Estimates, from a fitted model

# ML-estimated θ_D [K]; ML-estimated bulk modulus [GPa]
Y$_{2}$CrSe$_{4}$, 240 62
CdAg5I5S, 110 23.6
Rb3GeSe3 (C2/c), 160 17.7
Se3Re2Ge3 (I4/mcm), 290 95
LiNiIn2, 270 82
H$_{0.15}$Co$_{1.85}$B, 580 247
SNiIn$_{5}$, 210 59
ZrPd$_{2}$Mo, 290 174
Ni4Pd, 400 183
S0.9GeSe0.1, 270 36.4
Sn2O(PO4)2, 460 72
Lu0.87Sc0.13MnSi, 350 112
YAsPd, 280 108
Cr4GeTe7, 210 40.7
Cu$_{2.8}$Ag$_{0.2}$SbSe$_{4}$, 230 62
Ta$_{2}$AlCo, 350 205
Si$_{6}$Ir$_{5}$, 330 219
NdCo4As12 (Im-3), 400 121
Ba$_{2}$Sn$_{25}$Ru$_{3}$Ga$_{4}$, 210 60
LiSb2O6 (Fd-3m), 520 141
Ta$_{4}$SnTe$_{4}$, 170 44.0
Ge$_{0.86}$Sn$_{0.14}$S, 260 34.0
Rb$_{2}$Pd$_{3}$S$_{4}$, 170 24.3
Ti$_{3}$Al$_{0.49}$Ga$_{0.51}$, 460 111